Machine-learning estimates, not calculations

Compound & Method & Work of separation [J/m²] \\
\hline
P63/mmc CuScO2 (11-20) on Fm-3m LiF (100) & ML-estimated r2SCAN+rVV10 & 0.77 \\
Fm-3m Ni(110) on Im-3m Mo(100) & ML-estimated r2SCAN+rVV10 & 4.51 \\
I4/mcm TiSb2 (110) on P63/mmc Mg (0001) & ML-estimated r2SCAN+rVV10 & 1.38 \\
I4/mmm Sr4As2O (001) on P63mc AlN (10-10) & ML-estimated r2SCAN+rVV10 & 1.92 \\